Rough figures, taken from calculations and perturbed at random.

Note that the approximate r²SCAN dopant energy at the interface relative to that in bulk GaAs for Ge in place of Ga or In at the interface of In0.5Ga0.5P on GaAs(001) (0.78×10¹⁴ per cm²) is about -0.1 eV.
With exchange and correlation described by approximate r²SCAN, the dopant energy at the interface relative to that in bulk Si0.5Ge0.5 for Pb in place of Ge or Si at the interface of Si0.5Ge0.5 on Si(001) (1.69×10¹⁴ per cm²) (remark: the alloy is an ordered stand-in) is about -0.01 eV.
For a system consisting of In substituting for Ge or Si at the interface between Si0.5Ge0.5 and the Ge(001) substrate (areal density 1.55 × 10¹⁴ cm⁻²) (remark: the alloy is an ordered stand-in), the approximate r²SCAN dopant energy at the interface relative to that in bulk Si0.5Ge0.5 is -0.18 eV.
Approximate HSE06 dopant energy at the interface relative to that in bulk GaAs for an interstitial copper atom at the interface of Al0.25Ga0.75As grown on (001)-oriented GaAs (areal density 1.56 × 10¹⁴ cm⁻²): -0.06 eV.
Our approximate r²SCAN estimate of the segregation energy from bulk Si for Tl incorporated on Ge or Si sites at the boundary between the Si0.75Ge0.25 layer and the underlying Si(001) (areal density 1.69 × 10¹⁴ cm⁻²) (remark: the alloy is an ordered stand-in) is about -0.16 eV.
Entry for the Si0.5Ge0.5/Si(001) interface containing Li interstitials (areal density 1.69 × 10¹⁴ cm⁻²) (remark: the alloy is an ordered stand-in): approximate r²SCAN segregation energy from bulk Si = about -0.06 eV.
Estimated dopant energy at the interface relative to that in bulk Al0.5Ga0.5As for Al0.5Ga0.5As on (001) GaAs with C substitution for As at the interface (areal density 0.78 × 10¹⁴ cm⁻²) (approximate r²SCAN): -0.1 eV.
Result for the GaAs/Ge(110) heterojunction with P replacing an interfacial Ge atom (areal density 1.46 × 10¹⁴ cm⁻²), approximate HSE06 level, segregation energy from bulk Ge: -0.13 eV.
